{"compound": "P-3m1 CaMg2Bi2(0001)/I-42d CuGaS2(110) interface", "method": "ML-r2SCAN+rVV10 with HSE06 band edges", "valence band offset Ev(film) − Ev(substrate) [eV]": 1.33}
{"compound": "Hf0.34As0.41B0.25 glass", "method": "ML-r2SCAN+rVV10", "remark": "a learned potential made the glass", "material density [g/cm^3]": 9.18}
{"compound": "MgZr2O4", "space_group": "#1", "method": "ML-r2SCAN+U", "ΔEf [eV per atom]": -3.22}
{"compound": "PtHf5Zn3", "space_group": "#44", "method": "ML-DFT-r2SCAN", "ρ(300 K) [μΩ·cm]": 82}